Estimated by a model fitted to DFT

[ML-estimated r²SCAN+rVV10] Bi(01-12)/Ga(111) interface: work of separation per unit area = 0.99 J m⁻²
[ML-estimated r²SCAN+rVV10] SrGd2O4(100)/InGaO3(0001) interface: work of separation per unit area = 2.11 J m⁻²
[ML-estimated r²SCAN+rVV10] Sr3Ti2O7(001)/InVO4(011) interface: work of separation per unit area = 0.85 J m⁻²
[ML-estimated r²SCAN+rVV10] ZrSi(010)/BaSiN2(010) interface (remark: this method failed a lab check: work of separation): work of separation per unit area = 0.61 J m⁻²